Estimates for ideal, clean interfaces

surrogate r2SCAN+rVV10 run on Er (101̄0) (P6₃/mmc) grown on NdTe (100) (Fm3̄m) finished: interface separation energy = 1.5 J/m²
surrogate r2SCAN+rVV10 run on VN (100) (Fm3̄m) grown on SrTl (100) (Pm3̄m) finished: interface separation energy = 1.4 J/m²
surrogate r2SCAN+rVV10 run on TaGe₂ (101̄0) (P6₂22) grown on YZn (100) (Pm3̄m) finished: interface separation energy = 3.1 J/m²
surrogate r2SCAN+rVV10 run on P63/m Nb3Se4(10-10) on I4/mmm Pt2Si(112) finished: interface separation energy = 1.6 J/m²